Estimated by a model fitted to DFT

crystal; functional; remark; result
Fm-3m Al(100)/P42/mnm ZnF2(101); ML-r2SCAN+rVV10; this method failed a lab check: work of separation; work of separation (WoS) 1.1 J/m^2
Pmmn Cu3Sn(021)/I-42d AgGaSe2(110); ML-r2SCAN+rVV10; this method failed a lab check: work of separation; work of separation (WoS) 1 J/m^2
Pnma PtSi(011)/Pm-3m AuZn(110); ML-r2SCAN+rVV10; -; work of separation (WoS) 2.2 J/m^2
interface between Co(0001) and LiYF4(112); ML-r2SCAN+rVV10; this method failed a lab check: a work of adhesion's change between two substrates; interfacial cleavage energy 0.6 J/m^2
Pnma NiGe(011) on R-3m MgCN2(01-12); ML-r2SCAN+rVV10; this method failed a lab check: work of separation; work of separation (WoS) 0.5 J/m^2
Pm-3m YB6(110)/I4/mmm HfH2(112); ML-r2SCAN+rVV10; -; work of separation (WoS) 2.8 J/m^2
interface between Pd(111) and WO3(−101); ML-r2SCAN+rVV10; this method failed a lab check: a work of adhesion's change between two substrates; interfacial cleavage energy 0.6 J/m^2
P21/m NbSe3(001)/Fm-3m Rb2PbCl6(100); ML-r2SCAN+rVV10; this method failed a lab check: work of separation; work of separation (WoS) 0.2 J/m^2
Fm-3m Pd(110) on F-43m HoAuSn(110); ML-r2SCAN+rVV10; this method failed a lab check: work of separation; work of separation (WoS) 3.8 J/m^2
P21/c Ca3WO6(10-1)/P31c Ge3N4(10-10); ML-r2SCAN+rVV10; -; work of separation (WoS) 2.3 J/m^2
P4/nmm TmOI(001) on I41/a BaMoO4(001); ML-r2SCAN+rVV10; -; work of separation (WoS) 0.3 J/m^2
interface between Cr(110) and Hf-terminated HfB2(0001); ML-r2SCAN+rVV10; this method has passed no lab check, and failed one on pairs that react; interfacial cleavage energy 5 J/m^2
Im-3m Mo(111) on P63/mmc YSF(0001); ML-r2SCAN+rVV10; this method failed a lab check: work of separation; work of separation (WoS) 1.1 J/m^2
interface between Ni(111) and PtSi(011); ML-r2SCAN+rVV10; this method has passed no lab check, and failed one on pairs that react; interfacial cleavage energy 3.6 J/m^2
Cmcm VB(010)/Pmmn CuTe(001); ML-r2SCAN+rVV10; -; work of separation (WoS) 2.3 J/m^2
P42/mnm SnO2(110)/Pm-3m Ca3BiN(110); ML-r2SCAN+rVV10; -; work of separation (WoS) 1.8 J/m^2
P-3m1 MgI2(01-11)/P21/c Ba3P14(010); ML-r2SCAN+rVV10; -; work of separation (WoS) 0.3 J/m^2
P63/mcm Ti5Si3(10-10) on Immm RbO(001); ML-r2SCAN+rVV10; this method failed a lab check: work of separation; work of separation (WoS) 0.5 J/m^2
Immm Ti3B4(001)/I41/amd Mo2N(100); ML-r2SCAN+rVV10; -; work of separation (WoS) 3.6 J/m^2
F-43m CdS(110) on Ia-3 La2O3(110); ML-r2SCAN+rVV10; -; work of separation (WoS) 1.2 J/m^2
Pm-3m RbGeI3(110)/I-43m Li3NbO4(100); ML-r2SCAN+rVV10; -; work of separation (WoS) 0.2 J/m^2
P63/mmc Mo2GaC(0001)/Pm-3m ErMg(111); ML-r2SCAN+rVV10; -; work of separation (WoS) 3.7 J/m^2
Pm-3m SrMg(111)/Fddd TiGe2(010); ML-r2SCAN+rVV10; -; work of separation (WoS) 1.7 J/m^2
Fm-3m Al(100)/P-6m2 LiPd(10-10); ML-r2SCAN+rVV10; -; work of separation (WoS) 3.7 J/m^2
R-3m TlSbTe2(0001)/R-3c NdAlO3(10-14); ML-r2SCAN+rVV10; -; work of separation (WoS) 0.3 J/m^2
P-62m Pt2Ge(10-10)/P213 RuGe(100); ML-r2SCAN+rVV10; this method failed a lab check: work of separation; work of separation (WoS) 3.1 J/m^2
Cmce Bi2TeO6(010)/Cmc21 SrBi2Ta2O9(100); ML-r2SCAN+rVV10; -; work of separation (WoS) 2.5 J/m^2
P63/mmc V2GaC(0001)/Pnma Cs2S(100); ML-r2SCAN+rVV10; this method failed a lab check: work of separation; work of separation (WoS) 0.5 J/m^2
interface between Sr(111) and N-terminated tungsten carbide-structured TaN(0001); ML-r2SCAN+rVV10; this method has passed no lab check, and failed one on pairs that react; interfacial cleavage energy 3.6 J/m^2
Cmcm NiB(110)/R-3m KDyS2(10-14); ML-r2SCAN+rVV10; this method failed a lab check: work of separation; work of separation (WoS) 1.4 J/m^2
Pmn21 TaIrTe4(001) on P63/m Sr3GaN3(0001); ML-r2SCAN+rVV10; this method failed a lab check: work of separation; work of separation (WoS) 0.5 J/m^2
Pm-3m TmIn3(111)/R-3m RbLaO2(0001); ML-r2SCAN+rVV10; this method failed a lab check: work of separation; work of separation (WoS) 0.3 J/m^2